All values below are estimates from a machine-learned model of what the named method would give, not calculations or measurements. Some random noise has been added.

Here the work of separation after relaxation for IrO2(100) (rutile structure) coated with W(110), with 0.92 ML of N at the boundary (remark: this method has passed no lab check, and failed one on pairs that react) is given by ML-r2SCAN+rVV10 as 3.2 J/m2.
With exchange and correlation described by ML-r2SCAN, the segregation energy (final minus initial energy as the dopant leaves the semiconductor interior for the best interface site) for Se on the Si sublattice at the Si(111) face beneath a layer of Er5Si3 (remark: an idealized interface) is -3.94 eV.
With ML-HSE06, the pair stabilization energy (energy saved by combining two neutral defects into a neutral complex) for an extra C atom between lattice sites and a single Ba atom replacing Al side by side in θ-Al2O3 is 3.07 eV.
The value we adopt for the ML-r2SCAN+rVV10 relaxed adhesion energy (work per area to split the interface, minimized over which surface keeps the impurity) of VB(101) (CrB structure) covered first with O impurities at 8.9e14 cm⁻² and then with Au(111) (remark: this method has passed no lab check, and failed one on pairs that react) is 0.4 J/m².
ML-HSE06 puts the binding energy for α-Al2O3 containing the C_i defect and the S_O substitutional defect as nearest neighbours (remark: all defects neutral) at about 0.1 eV.
In this work, the pair binding energy for the As-on-O substitution adjacent to Be occupying one Mg site in rock-salt MgO (remark: all defects neutral) at the ML-HSE06 level is about 0.9 eV.
What does ML-r2SCAN give for the bulk-to-interface segregation energy of Mn at an interstitial site at the interface that Si(001) forms with amorphous Zr0.9Al0.1O1.95 (remark: an idealized interface; a learned potential made the glass)? 0.39 eV.
